Machine-learning estimates for known or invented materials (not first-principles results):

[ML-r2SCAN+rVV10] Pt(001) on Ta2C(0001) (anti-CdI2 structure) (remark: this method failed a lab check): work of separation W_sep = 6.4 J m⁻²
[ML-r2SCAN+rVV10] C7H13CoN12 (P-1): formation energy = 0.0 eV per atom
[ML-r2SCAN+U] Cd₂TiO₅ (#62): G-modulus = 36 GPa
[an ML model of a learned potential] amorphous Ga₀.₂₇Si₀.₁₂Sb₀.₁₆Se₀.₂₉S₀.₁₆: mass density = 4.2 g/cm^3